Machine-learning estimates, not calculations

crystal	symmetry	case	method	association energy (neutral defects, energy released on pairing) [eV]
hafnium(IV) oxide	Pca2<sub>1</sub>	pair made of boron incorporated on the hafnium sublattice and arsenic incorporated on the hafnium sublattice	ML-predicted HSE	3.36